Y8Pt2Pd3 [C2/m] by ML-r2SCAN => lowest plasma frequency ωp 1.9 eV
Zr3VF5 [P1, No. 1] by ML-r2SCAN+U and HSE06 => intensity of the strongest infrared line 835 km/mol
Fm-3m CoSi2(111) on Cmce Bi2TeO6(110) by ML-r2SCAN+rVV10 => shortest interatomic distance across the interface 1.6 Å
Mg3In2O6 [P1, No. 1] by ML-r2SCAN with spin–orbit coupling => linear-in-k valence-band spin-splitting parameter 0.072 eV Å
InMo6Mg [P4/mmm, No. 123] by ML-r2SCAN => lowest plasma frequency ωp 3.2 eV
NbHfCu [P-62m, No. 189] by ML-PBEsol => average volume per atom 17 A^3/atom
Cu3BaS4 [I-42m, No. 121] by ML-r2SCAN+rVV10 => elastic modulus 60 GPa
CdAu2SiS4 [P-4] by ML-r2SCAN => density ρ 6.0 g/cc